Rough figures, taken from calculations and perturbed at random.

Entry for sample 1 of the Si/amorphous Ti<sub>0.50</sub>Si<sub>0.50</sub> junction with Si replaced by Sb at site 9 of the film (neighbour shell of 6 Ti and 3 Si): approximate HSE06+SOC dopant segregation energy referenced to the bulk = -0.09 eV.
The approximate hybrid DFT (HSE06) data give the binding energy E<sub>b</sub> for (F<sub>O</sub>–Ti<sub>Hf</sub>) (q = -1) from F<sub>O</sub> (q = +1) + Ti<sub>Hf</sub> (q = -2) (positive = bound) for the F<sub>O</sub>–Ti<sub>Hf</sub> complex in monoclinic HfO<sub>2</sub> as about 0.89 eV.
The predicted ΔE<sub>c</sub> (HfS<sub>2</sub> relative to TiNBr) for HfS<sub>2</sub>/TiNBr bilayer, using approximate r2SCAN+rVV10 with HSE06 band edges, is 0.85 eV.
For reference, the approximate HSE06+SOC dopant segregation energy referenced to the bulk for S for Si in the film (site 10, with 5 Ti and 3 Si as neighbours) at a contact of amorphous Ti0.50Si0.50 on Si, wide sample 6 is -2.22 eV.
If you need the segregation energy per defect for a Σ5(210) grain boundary in cobalt with hydrogen occupying interstices 2 and 3 and phosphorus replacing the host atom at the tight site, approximate DFT (r2SCAN) gives -0.60 eV.
The table lists the approximate r2SCAN with HSE06 band edges electron injection barrier for a MgAg/α-Ga<sub>2</sub>O<sub>3</sub>(0001) Schottky junction (remark: this method failed its lab check) as -0.36 eV.
The approximate r2SCAN+rVV10 functional places the work of interfacial separation for Amm2 BaTiO3(010) on F-43m ZnS(100) at 1.9 J/m².
Approximate DFT (r2SCAN) puts the binding energy E<sub>b</sub> for (In<sub>Hf</sub>–Sr<sub>Hf</sub>) (q = -1) from In<sub>Hf</sub> (q = -1) + Sr<sub>Hf</sub> (q = 0) (positive = bound) for the In<sub>Hf</sub>–Sr<sub>Hf</sub> complex in monoclinic HfO<sub>2</sub> (remark: the host may rearrange around In_Hf–Sr_Hf(-1); the host may rearrange around Sr_Hf(0)) at 0.0 eV.
Note on the B<sub>Mg</sub>–B<sub>Mg</sub> complex in MgO: transition level ε(2+/0) measured down from the CBM with approximate hybrid DFT (HSE06) is about 2.4 eV.
For a Σ11(332) tungsten grain boundary with oxygen occupying interstice 3 and hydrogen replacing the host atom at the spacious site, the segregation energy per defect expected from approximate DFT (r2SCAN) is -1.3 eV.
The binding energy E<sub>b</sub> for (Be<sub>Ga</sub>–V<sub>Ga</sub>) (q = -4) from Be<sub>Ga</sub> (q = -1) + V<sub>Ga</sub> (q = -3) (positive = bound) for Be on Ga's site next to a vacancy of Ga in beta-Ga2O3 (C2/m) (remark: Be_Ga–v_Ga(-4) may not be converged; Be_Ga–v_Ga can rearrange into a lower defect; v_Ga can rearrange into a lower defect), according to approximate hybrid DFT (HSE06), is about -0.39 eV.
For vacancy-assisted diffusion of substitutional vanadium on Pt sites in Pt (remark: In r2SCAN the guest polarises the host, so that the supercell has 14 Bohr magnetons at the lowest form, and 4 at the saddle), the E<sub>b</sub> (solute–vacancy, positive = attractive) expected from approximate DFT (r2SCAN) is 0.0 eV.
Property: ΔE<sub>c</sub> (MgO relative to ZrO<sub>2</sub>); system: MgO(100) (Fm-3m) on ZrO<sub>2</sub>(001) (P4<sub>2</sub>/nmc); approximate r2SCAN+rVV10 with HSE06 band edges value: 3.55 eV.
Density functional theory with approximate hybrid DFT (HSE06) puts the metastable transition level ε(-/2-) measured down from the CBM for the C<sub>N</sub>–Li<sub>Ga</sub> complex in GaN (remark: C_N–Li_Ga can rearrange into a lower defect) at about 1.79 eV.
For Sb<sub>i</sub> migration in ordered zinc-blende In<sub>0.5</sub>Ga<sub>0.5</sub>As (q = +1) (remark: The search reached its limit of time before it had tried every likely hop, so a lower path is likelier than usual), the upper-bound estimate of the three-dimensional migration energy barrier expected from approximate DFT (r2SCAN) is 1.16 eV.
